Estimates for ideal, clean interfaces

Compound; Method; Remark; Work of interfacial separation [J/m^2]
Fm-3m Au(111) on Fm-3m Rb2SnCl6(100); surrogate r2SCAN+rVV10; this method failed a lab check: work of separation; 0.26
I-42d SiO2(110) on R3m Sb2TeSe2(0001); surrogate r2SCAN+rVV10; -; 0.48